Machine-learning estimates (not calculations):

## Li2LaNpO6 (R-3), H_i
ML-DD-RSH-CAM results
remark: further charges may be stable
ε(-1/0) − E_v: 3.61 eV

## Na2SiS3 (Cc), V_S
ML-DD-RSH-CAM results
remark: further charges may be stable
ε(-1/0) − E_v: 4.59 eV